Task: estimate the ML-r²SCAN result for strontium scandium lithium sulfide (SrScLiS3) (space group P21/m).
Answer: m_h 0.9 m0

Q: What does ML-r2SCAN with HSE06's shift give for 37.6La2O3-29.8TiO2-28.4ZrO2-4.3Ta2O5 glass (mol%) (remark: a learned potential made the glass; this method failed a lab check)?
A: The predicted Tauc band gap is 4.7 eV.

Q: What does ML-r²SCAN give for strontium cadmium aluminum oxide (SrCd3Al16O28) (space group P2)?
A: The bulk modulus B is 160 GPa.

Q: What does an ML model of a dielectric-dependent hybrid + spin-orbit coupling give for the interface of LaAl0.75Sc0.25O3 with KNb0.75Sb0.25O3, pseudomorphic on K0.5Na0.5TaO3(001) (remark: this method failed a lab check)?
A: The valence-band edge of the first layer above that of the second layer is 0.2 eV.

Task: estimate the ML-r2SCAN+rVV10 with HSE06 band edges result for the trigonal SiO2 (01-11)/PbBrF (001) heterointerface.
Answer: valence-band edge of the film above that of the substrate -1.8 eV

Task: estimate the ML-HSE06 + spin-orbit coupling result for the interface of In0.1875Ga0.8125Sb with AlAs0.1875Sb0.8125, pseudomorphic on Al0.3125Ga0.6875Sb(001) (remark: this method failed a lab check).
Answer: conduction-band edge of the second layer above that of the first layer 0.4 eV

Q: What does ML-r²SCAN give for Si3Ge3Ir2C8 (space group I-42m)?
A: The bulk modulus B is 240 GPa.

Q: What does ML-r²SCAN give for the Ho-Al-Ga compound Ho3Al2Ga3 (space group Cmcm)?
A: The bulk modulus B is 80 GPa.

Q: What does ML-HSE06 give for KCuHgSiS4 (space group I212121)?
A: The predicted bandgap energy is 2.2 eV.

Task: estimate the ML-r²SCAN result for the Pr-Zn-Rh compound PrZnRh (space group Imma) (remark: 4f levels left out).
Answer: predicted bandgap energy 0.0 eV

Task: estimate the ML-HSE06 + spin-orbit coupling result for the interface of Al0.5Ga0.5As0.25P0.75 with Ge, pseudomorphic on GaAs(001) (remark: this method failed a lab check).
Answer: valence-band edge of the first layer above that of the second layer -1.1 eV

Q: What does ML-RPBE give for the (114) surface of Pd-Au-Al compound Pd4Au3Al (space group I4/mmm)?
A: The OOH adsorption energy (RPBE) is 3.3 eV.

Task: estimate the ML-RPBE result for the (101) surface of W-Co-Ta compound W2CoTa2 (space group Immm).
Answer: RPBE adsorption energy of H -0.8 eV

Q: What does ML-r²SCAN give for the Lu6In5SbO18(001) surface (space group Cm)?
A: The ionisation energy is 5.1 eV.

Q: What does ML-r²SCAN give for AgZn16Si15O48 (space group P1) (temp. 300 K)?
A: The lattice thermal conductivity without isotope scattering is 3 W/(m·K).

Q: What does ML-r²SCAN give for the Th-Zn compound ThZn2 (space group Fd-3m)?
A: The resistivity ρ at 300 K is 43 μΩ cm.

Task: estimate the ML-r²SCAN result for Y2Rh3In5 (space group Cmc21).
Answer: predicted bandgap energy 0.0 eV

Q: What does ML-r²SCAN give for the (301) surface of V-Ir compound V8Ir (space group I4/mmm)?
A: The E_surf is 2.8 J/m2.

Q: What does ML-r2SCAN+rVV10 give for the (Sn_As + As_Sn) defect complex in calcium iron tin arsenide (Ca12FeSnAs10) (space group P-421m) (charge: 0)?
A: The site-exchange energy for two neighboring atoms is 1.3 eV.

Task: estimate the ML-r2SCAN+rVV10 result for the interface between Zn (0001) and PtSi (111) (remark: this method failed a lab check).
Answer: interfacial cleavage energy 1.7 J/m2

Task: estimate the ML-r²SCAN result for tantalum iron gallium carbide (TaFe2GaC2) (space group P63/mmc).
Answer: shear modulus G 99 GPa

Task: estimate the ML-r²SCAN result for the Ta12GaC3N7(010) surface (space group Pmm2).
Answer: work function Φ 4.4 eV

Q: What does ML-r²SCAN give for the Ca2(CN2)F2(210) surface (space group Pna21) (from the bulk band edges)?
A: The ionisation energy is 5.3 eV.

Q: What does ML-r²SCAN give for WMnCoIr (space group Pmmm)?
A: The ω_p is 4.8 eV.

Q: What does ML-r²SCAN give for the Mo-Mn-Ru-Al compound MoMnRuAl (space group F-43m)?
A: The ω_p is 2.4 eV.

Q: What does ML-r2SCAN+rVV10 give for Ni45P44H11 glass (density 2.957 g/cm³) (remark: a learned potential made the glass)?
A: The Young's modulus E is 177 GPa.

Task: estimate the ML-r²SCAN result for an isolated Co solute atom in Cu (copper) (space group Fm-3m).
Answer: dissolution energy from the elemental solute 0.5 eV

Task: estimate the ML-r²SCAN result for Li3YS3 (space group R-3) (temperature: 300).
Answer: r2SCAN-BTE orientationally averaged lattice thermal conductivity at 300 K in the isotopically pure limit 4 W/(m·K)

Q: What does ML-r2SCANh give for Al2SiCN2 (space group Cmc21) (remark: without LO-TO splitting)?
A: The highest phonon wavenumber at q = 0 (without LO–TO splitting) is 934 1/cm.

Q: What does ML-r²SCAN give for non-crystalline Cu57La31Ni12 (remark: a learned potential made the glass; the modulus is about 15% above a fully relaxed glass's)?
A: The Young's modulus E is 46 GPa.

Task: estimate the ML-r²SCAN result for crystalline HfAlN2 on amorphous HfSiO4 (remark: a learned potential made the glass; this method failed a lab check).
Answer: gate electrode EWF 3.8 eV

Task: estimate the ML-r²SCAN result for calcium nickel germanide (Ca2NiGe6) (space group Amm2).
Answer: ω_p 4.7 eV